* GaBi₂AsIr₄S₁₂ (P2₁/m): ML-r2SCAN meta-GGA r2SCAN-calculated gap in the absence of spin-orbit effects 0.7 eV
* Y₂NF₃ (C2/m): ML-r2SCAN meta-GGA r2SCAN-calculated gap in the absence of spin-orbit effects 3.1 eV